Predictions of a model fitted to DFT for materials that may not exist (not simulated directly):

With ML-DFT (r2SCAN), we obtain for SmRh3Si2 (space group P6/mmm) a CIELAB lightness L* of 82.
Calculations on Ba$_{2}$Bi$_{3}$SbZn$_{4}$ (space group I4/mmm) with ML-DFT (r2SCAN) yield a CIELAB lightness L* of 78.
With ML-DFT (r2SCAN), we obtain for Ag$_{9}$Al$_{17}$Ba$_{6}$Ca$_{3}$Pd$_{4}$ (space group P2$_{1}$/m) a CIELAB lightness L* of 79.
Calculations on CaLaY$_{2}$ (space group P4mm) with ML-DFT (r2SCAN) yield a CIELAB lightness L* of 82.
With ML-DFT (r2SCAN), we obtain for InLa$_{3}$N (space group Pm$\bar{3}$m) a CIELAB lightness L* of 79.
With ML-DFT (r2SCAN), we obtain for C$_{2}$Mn$_{4}$PtZn (space group P$\bar{6}$m2) a CIELAB lightness L* of 79.
With ML-DFT (r2SCAN), we obtain for Ti11FeSiSn7Ru (space group P3m1) a CIELAB lightness L* of 76.
Calculations on B$_{2}$Pt$_{5}$Sb$_{2}$Sn (space group P4/mbm) with ML-DFT (r2SCAN) yield a CIELAB lightness L* of 80.
With ML-r2SCAN+rVV10, we obtain for Bi$_{2}$Sb$_{3}$ (space group Immm) a CIELAB lightness L* of 92.
With ML-DFT (r2SCAN), we obtain for Au$_{5}$Mg$_{3}$Pd$_{6}$VZr$_{6}$ (space group P4/mmm) a CIELAB lightness L* of 76.
With ML-DFT (r2SCAN), we obtain for Ag4SnZn (space group Cmcm) a CIELAB lightness L* of 88.
With ML-DFT (r2SCAN), we obtain for Ta4SnB2Si (space group P-6m2) a CIELAB lightness L* of 75.
With ML-DFT (r2SCAN), we obtain for W2NiIr9 (space group P4mm) a CIELAB lightness L* of 85.
With ML-DFT (r2SCAN), we obtain for CaScPd2Ge2 (space group P-3m1) a CIELAB lightness L* of 72.
Calculations on Ge$_{2}$PtSn (space group I4/mmm) with ML-DFT (r2SCAN) yield a CIELAB lightness L* of 85.
Calculations on GePt$_{5}$Sn (space group P4/mmm) with ML-DFT (r2SCAN) yield a CIELAB lightness L* of 83.
With ML-DFT (r2SCAN), we obtain for GeIrSm (space group Pnma) a CIELAB lightness L* of 71.
With ML-DFT (r2SCAN), we obtain for Fe$_{3}$Ir$_{13}$ (space group Im$\bar{3}$m) a CIELAB lightness L* of 89.
With ML-DFT (r2SCAN), we obtain for BaSn$_{3}$Y$_{2}$ (space group P4/mmm) a CIELAB lightness L* of 77.
With ML-DFT (r2SCAN), we obtain for Ta$_{3}$Ti$_{2}$W (space group P$\bar{1}$) a CIELAB lightness L* of 76.
Calculations on Ag$_{4}$GaV$_{3}$ (space group I4/mmm) with ML-DFT (r2SCAN) yield a CIELAB lightness L* of 80.
With ML-DFT (r2SCAN), we obtain for Al$_{13}$CaCu$_{2}$Ir$_{10}$Y$_{2}$ (space group P$\bar{4}$2m) a CIELAB lightness L* of 76.
Calculations on AlBaCaMg (space group P4mm) with ML-DFT (r2SCAN) yield a CIELAB lightness L* of 82.
With ML-DFT (r2SCAN), we obtain for Au$_{2}$LaRh$_{5}$Sc$_{8}$ (space group P2$_{1}$/c) a CIELAB lightness L* of 74.
Calculations on Pd$_{2}$PtSc$_{4}$V (space group R$\bar{3}$m) with ML-DFT (r2SCAN) yield a CIELAB lightness L* of 75.
With ML-r2SCAN+rVV10, we obtain for N$_{2}$Nb$_{2}$Zr (space group P6$_{3}$/mmc) a CIELAB lightness L* of 79.
With ML-r2SCAN+rVV10, we obtain for Ca4IrCuAl2 (space group P-6m2) a CIELAB lightness L* of 79.
With ML-DFT (r2SCAN), we obtain for AlTi$_{3}$ (space group I4/mmm) a CIELAB lightness L* of 79.
With ML-DFT (r2SCAN), we obtain for As$_{3}$La$_{2}$Pd$_{4}$Y (space group P$\bar{4}$m2) a CIELAB lightness L* of 72.
With ML-DFT (r2SCAN), we obtain for Al$_{4}$NiRhSc$_{2}$ (space group Amm2) a CIELAB lightness L* of 78.
Calculations on CHf (space group P4/nmm) with ML-r2SCAN+rVV10 yield a CIELAB lightness L* of 72.
Calculations on Ge$_{2}$Ir$_{4}$SnSr (space group Pm) with ML-DFT (r2SCAN) yield a CIELAB lightness L* of 77.